Calculated results with some random noise added

monoclinic HfO2 (space group P21/c), Sc at a Hf site paired with Sr in place of one Hf atom | approximate HSE06 (remark: the host may rearrange around Sc_Hf–Sr_Hf(-1)) | transition level above valence band (-1/-3): 1.8 eV